Estimated by a model fitted to DFT

At the ML-predicted HSE06 level, Fe on the Al site paired with an extra, interstitial O atom in alpha-Al2O3 (R-3c) (remark: shallow levels aren't counted) shows a +2/+1 level, VBM-referenced of 0.51 eV.
According to ML-HSE06, the C_Si-Sn_Si pair in β-Si3N4 (remark: shallow levels aren't counted) has a location of ε(-2/-4) above the valence band edge of 4.82 eV.
According to ML-HSE06, a vacancy on the Ga site paired with a Ni atom at an interstitial site in 3C-GaP has a binding energy for v_Ga(-3) + Ni_i(0) → v_Ga–Ni_i(-3) of 0.98 eV.
At the ML-predicted HSE06 level, a complex of the Co interstitial and the Sr_Hf substitutional defect at nearest-neighbour separation in HfZrO4 (Pc) (an ordered alloy) (remark: shallow levels aren't counted) shows a (-1/-2) level measured from the valence band maximum of 4.49 eV.
According to ML-estimated HSE06, the Fe interstitial in the first coordination shell of Hf occupying one Ge site in rutile GeO2 (P42/mnm) has a binding energy with the Fermi level at the valence band's top of 0.22 eV.
At the surrogate HSE06 level, Al on In's site next to Ga on P's site in zinc-blende InP shows a charge-conserving binding energy for Al_In(0) + Ga_P(+2) → Al_In–Ga_P(+2) of 0.28 eV.
According to surrogate HSE06, Be replacing a Si atom paired with a V_Ge vacancy in SiGe, ordered as zinc blende (the real alloy is random) has a binding energy (positive if they attract) (Be_Si(-2) + v_Ge(0) + 2 h⁺ → Be_Si–v_Ge(0)) of 1.14 eV.
According to estimated HSE06, In on Cd's site next to interstitial Fe in zinc-blende CdTe has an energy lowering upon pairing, In_Cd(+1) + Fe_i(+2) → In_Cd–Fe_i(+3) of -0.58 eV.
At the estimated HSE06 level, Te on O's site next to interstitial C in cuprite Cu2O (remark: shallow levels aren't counted) shows a +2/+1 level, VBM-referenced of 0.34 eV.
At the estimated r2SCAN level, F migration by the vacancy mechanism in SiC (P63mc) (4H, on C's site, paired with a vacancy of C, charge +1) shows a kinetic barrier to long-range diffusion of 3.85 eV.
At the ML-HSE06 level, a single In atom replacing Sn and substitutional Cl on the O site side by side in rutile SnO2 (remark: shallow levels aren't counted) shows a E(+3/+1) − E_VBM of 0.1 eV.
According to estimated HSE06, the 1NN complex of Cd substituting for Ti with the Cu_i defect in tetragonal SrTiO3 has an association energy for Cd_Ti(-2) + Cu_i(+1) → Cd_Ti–Cu_i(-1) of 0.23 eV.
At the ML-estimated HSE06 level, a complex of the Si_Ti substitutional defect and the Sr-on-Ti substitution at nearest-neighbour separation in rutile TiO2 shows a binding energy of the -2 complex of 0.29 eV.
According to ML-HSE06, P on Ga's site next to S on N's site in wurtzite GaN has a charge-neutral pair binding energy of 0.91 eV.
At the estimated HSE06 level, O on C's site next to interstitial Be in cubic diamond (C) shows a reaction energy gain for O_C(-1) + Be_i(0) → O_C–Be_i(-1) of 4.25 eV.
According to ML-predicted HSE06, Ba on Zr's site next to P on O's site in monoclinic ZrO2 (P21/c) has a binding energy of the neutral pair of 3.83 eV.
According to surrogate HSE06, Fe on Ga's site next to interstitial O in InGaZnO4 (P2/m) (an ordered alloy) has a binding energy, neutral complex from neutral partners of 0.17 eV.
According to estimated HSE06, a complex of an As_Si substitution and Nb at a Si site in α-quartz SiO2 has a charge-conserving binding energy for As_Si(-1) + Nb_Si(+1) → As_Si–Nb_Si(0) of 2.24 eV.
According to estimated HSE06, the interstitial I atom carrying total charge -1 in HfO2 (Pca21) (polar orthorhombic) has a long-range migration barrier of 1.13 eV.
According to ML-predicted HSE06, the I_O-Cl_i pair in cubic Y2O3 (Ia-3) has a binding energy (positive if they attract) (Fermi level at mid-gap) of 0.84 eV.
According to surrogate r2SCAN, the 0 state of Si_Zn + V_Zn complex in zinc-blende ZnS has an energy barrier for diffusion (excluding formation) of 2.21 eV.
At the surrogate HSE06 level, F on Te's site next to La on Zn's site in ZnTe (F-43m) shows a binding energy of the neutral pair of 2.17 eV.
At the ML-predicted r2SCAN level, interstitial palladium diffusion in LaAlO3 (R-3c) (rhombohedral, charge 0) shows a hopping barrier for long-range diffusion of 1.12 eV.
According to estimated HSE06, one Be atom in place of a host B atom with Lu at a site normally held by B as its nearest neighbour in h-BN (P63/mmc) has a stabilization energy of the pair in Be_B(-1) + Lu_B(0) → Be_B–Lu_B(-1) of 0.13 eV.